{"compound": "Ca4CoO5", "space_group": "P-1", "method": "ML-r2SCAN+U shifted to the HSE06 gap", "birefringence in the long-wavelength limit": 0.0090}
{"compound": "CaFN", "space_group": "C2/m", "method": "ML-r2SCAN shifted to the HSE06 gap", "predicted absorption onset relative to the band gap [eV]": 0.140}
{"compound": "Ba2H6NaTc", "space_group": "R-3", "method": "ML-DFT (r2SCAN)", "electronic band gap at the r2SCAN level without SOC [eV]": 1.69}
{"compound": "Pt11Te13", "space_group": "P3m1", "method": "ML-r2SCAN+rVV10", "total magnetic moment per atom [Bohr magnetons per atom]": 0.000}
{"compound": "SrYNi2As2", "space_group": "P-3m1", "method": "ML-DFT (r2SCAN)", "reflectance R(λ_dip) [%]": 26.6}
{"compound": "BBa3V2YZn2", "space_group": "P1", "method": "ML-DFT (r2SCAN)", "N(EF) [per eV per atom]": 0.64}
{"compound": "ScTa5C6", "space_group": "C2/m", "method": "ML-DFT (r2SCAN)", "interband ε2 at 2 eV": 6.52}
{"compound": "GeIrPd5Si3Ta6", "space_group": "C2", "method": "ML-DFT (r2SCAN)", "N(EF) [per eV per atom]": 0.513}
{"compound": "Bi2Ra2Sc", "space_group": "Ibam", "method": "ML-r2SCAN+rVV10", "vm [km s⁻¹]": 1.47}
{"compound": "NiNp4Se2Te", "space_group": "P2/m", "method": "ML-r2SCAN+rVV10", "absorptive part ε2 of the interband dielectric function averaged from 800 to 2500 nm": 21.3}
{"compound": "Ti2Cd8Pt", "space_group": "P-4m2", "method": "ML-DFT (r2SCAN)", "predicted E_gap with SO coupling [eV]": 0.00}
{"compound": "Eu3Sc2Sn3", "space_group": "P63/mcm", "method": "ML-DFT (r2SCAN)", "transport spin polarization Pt [%]": 52}